{"compound": "Cu3Ge3B2As3S3", "space_group": "P1", "system": "As vacancy", "method": "ML-DD-RSH-CAM", "remark": "further charges may be stable", "(0/−) level relative to the valence band maximum [eV]": 0.37}
{"compound": "HfN(210)", "space_group": "Fm-3m", "method": "ML-r2SCAN+rVV10", "E_surf [J m-2]": 2.54}
{"compound": "F12P2Sr(112)", "space_group": "P-4m2", "system": "from the bulk band edges", "method": "ML-r2SCAN meta-GGA", "ionisation energy [eV]": 10.16}
{"compound": "amorphous Sn–Ti–B (49 at.% Sn, 29 at.% Ti and 22 at.% B)", "method": "ML-r2SCAN+rVV10", "remark": "a learned potential made the glass", "formation energy relative to the pure elements [eV per atom]": -0.05}
{"compound": "Fe15Pt4Rh", "space_group": "C2/m", "system": "(001) surface", "method": "ML-r2SCAN+rVV10", "E_surf [J m-2]": 2.65}
{"compound": "amorphous In–Ge–S (7 at.% In, 5 at.% Ge and 88 at.% S)", "method": "ML-r2SCAN+rVV10", "remark": "a learned potential made the glass", "mass per unit volume [g/cm³]": 2.46}
{"compound": "BaMnCeBiO6", "space_group": "P-1", "system": "(001) surface", "method": "ML-r2SCAN+rVV10", "ionisation energy [eV]": 3.84}
{"compound": "Cu (111)/1L-HfSe2", "method": "ML-r2SCAN+rVV10", "energy per unit area to separate the interface into unrelaxed slabs [J m-2]": 0.88}
{"compound": "AlCrInO9Te", "space_group": "P-1", "method": "ML-HSE06 hybrid DFT", "optical dielectric constant": 3.69}
{"compound": "Ge3Ni2RhSb3", "space_group": "Pmm2", "method": "ML-r2SCAN meta-GGA", "formation enthalpy [eV per atom]": -0.20}
{"compound": "Ca3Fe8Ge8Na2", "space_group": "I4/mmm", "method": "ML-r2SCAN+rVV10", "bulk modulus [GPa]": 60}
{"compound": "BeSn2N2", "space_group": "Pmc21", "system": "neutral N vacancy, N-rich", "method": "ML-r2SCAN meta-GGA", "formation enthalpy [eV]": 1.74}